# Properties predicted by machine learning for materials that may not exist

When interstitial Al in Ag₂CdIn₂S₅ (Cm, monoclinic) is calculated with an ML model of the study of a defect (r2SCAN, against HSE06's band edges) (remark: further charges may be stable), the defect's formation energy in mid-gap, under the growth that favours it is 2.20 eV.

We ran an ML model of the study of a defect (r2SCAN, against HSE06's band edges) on interstitial H in Sr3SnO (R-3m) (remark: further charges may be stable) and found that its defect's formation energy in mid-gap, under the growth that favours it is 0.68 eV.

We ran ML-r2SCAN+rVV10 with HSE06 band edges on interstitial Mn in Sr₂ZnBiP (P2₁/m, monoclinic) (growth conditions giving the lowest defect formation energy) (remark: further charges may be stable) and found that its formation energy with Fermi level in mid gap is 1.81 eV.

When Li at the La position in LaTe₂BrO₅ (I4/mmm, tetragonal) (growth conditions giving the lowest defect formation energy) is calculated with ML-r2SCAN with HSE06 band edges (remark: further charges may be stable), the formation energy with Fermi level in mid gap is 1.60 eV.

When interstitial Cu in Bi₂S₃ (Pnma, orthorhombic) is calculated with an ML model of the study of a defect (r2SCAN+rVV10, against HSE06's band edges) (remark: further charges may be stable), the defect's formation energy in mid-gap, under the growth that favours it is -0.07 eV.

We ran an ML model of the study of a defect (r2SCAN+rVV10, against HSE06's band edges) on interstitial Be in TiS₂ (R3̄m, rhombohedral) (remark: further charges may be stable) and found that its defect's formation energy in mid-gap, under the growth that favours it is 0.59 eV.

We ran an ML model of the study of a defect (r2SCAN+rVV10, against HSE06's band edges) on interstitial H in Mg₃Al₂P₄ (C2/c, monoclinic) (remark: further charges may be stable) and found that its defect's formation energy in mid-gap, under the growth that favours it is 1.42 eV.

We ran ML-r2SCAN+rVV10 with HSE06 band edges on an Y vacancy in SrYAl₄AsSe₇ (Fmm2, orthorhombic) (growth conditions giving the lowest defect formation energy) (remark: further charges may be stable) and found that its formation energy with Fermi level in mid gap is 1.87 eV.

When Mg at the La position in Ba₂LaTaO₆ (P2₁/c, monoclinic) (growth conditions giving the lowest defect formation energy) is calculated with ML-r2SCAN with HSE06 band edges (remark: further charges may be stable), the formation energy with Fermi level in mid gap is 0.14 eV.

We ran ML-r2SCAN with HSE06 band edges on Nd at the Ca position in Sr₆CaZr(BO₃)₆ (R3̄, rhombohedral) (growth conditions giving the lowest defect formation energy) (remark: further charges may be stable) and found that its formation energy with Fermi level in mid gap is -0.61 eV.

We ran ML-r2SCAN with HSE06 band edges on Be at the B position in YBS₃O₁₂ (C2/c, monoclinic) (growth conditions giving the lowest defect formation energy) (remark: further charges may be stable) and found that its formation energy with Fermi level in mid gap is -0.83 eV.

We ran ML-r2SCAN with HSE06 band edges on a P antisite on the Ag site in Ag₂CuPO₄ (P2₁/m, monoclinic) (growth conditions giving the lowest defect formation energy) (remark: further charges may be stable) and found that its formation energy with Fermi level in mid gap is 5.10 eV.

We ran ML-r2SCAN with HSE06 band edges on a Sr vacancy in SrB₂Se₄ (Cc, monoclinic) (growth conditions giving the lowest defect formation energy) (remark: further charges may be stable) and found that its formation energy with Fermi level in mid gap is 0.26 eV.

We ran an ML model of the study of a defect (r2SCAN+rVV10, against HSE06's band edges, with one trapped carrier's self-interaction removed) on Si at the Te position in ordered ZnTe₀.₅S₀.₅ (R3m, rhombohedral) (remark: further charges may be stable) and found that its defect's formation energy in mid-gap, under the growth that favours it is 1.97 eV.

We ran ML-r2SCAN+rVV10 with HSE06 band edges on interstitial Tl in TlAsO₂ (Ama2, orthorhombic) (growth conditions giving the lowest defect formation energy) (remark: further charges may be stable) and found that its formation energy with Fermi level in mid gap is 1.48 eV.

When Br at the O position in Mo₂P₂O₁₁ (Cm, monoclinic) is calculated with an ML model of the study of a defect (r2SCAN, against HSE06's band edges) (remark: further charges may be stable), the defect's formation energy in mid-gap, under the growth that favours it is 0.69 eV.

We ran ML-r2SCAN with HSE06 band edges on Sb at the Ge position in Na₄GeO₄ (P1̄, triclinic) (growth conditions giving the lowest defect formation energy) (remark: further charges may be stable) and found that its formation energy with Fermi level in mid gap is 0.19 eV.

We ran ML-r2SCAN with HSE06 band edges on Mn at the Ge position in ordered Ge₀.₅Si₀.₅S₂ (I4̄, tetragonal) (growth conditions giving the lowest defect formation energy) (remark: further charges may be stable) and found that its formation energy with Fermi level in mid gap is 1.11 eV.

When interstitial O in Cu₂SnO₄ (I4/mmm, tetragonal) (growth conditions giving the lowest defect formation energy) is calculated with ML-r2SCAN with HSE06 band edges (remark: further charges may be stable), the formation energy with Fermi level in mid gap is 1.70 eV.

When Gd at the Sb position in SrAuSbTe₃ (P2₁/m, monoclinic) (growth conditions giving the lowest defect formation energy) is calculated with ML-r2SCAN+rVV10 with HSE06 band edges (remark: further charges may be stable), the formation energy with Fermi level in mid gap is 0.01 eV.

We ran ML-r2SCAN with HSE06 band edges on a Se vacancy in CdSiSe₂S (C222₁, orthorhombic) (growth conditions giving the lowest defect formation energy) (remark: further charges may be stable) and found that its formation energy with Fermi level in mid gap is 1.62 eV.

We ran an ML model of the study of a defect (r2SCAN+rVV10, against HSE06's band edges) on P at the S position in K₃AgZn₂Fe₂Al₂S₁₀ (P1, triclinic) (remark: further charges may be stable) and found that its defect's formation energy in mid-gap, under the growth that favours it is 1.82 eV.

When Se at the S position in tetragonal PtS (growth conditions giving the lowest defect formation energy) is calculated with ML-r2SCAN with HSE06 band edges (remark: further charges may be stable), the formation energy with Fermi level in mid gap is 0.16 eV.

We ran ML-r2SCAN+rVV10 with HSE06 band edges on Ta at the W position in WS₂ (R3m, rhombohedral) (growth conditions giving the lowest defect formation energy) (remark: further charges may be stable) and found that its formation energy with Fermi level in mid gap is -0.70 eV.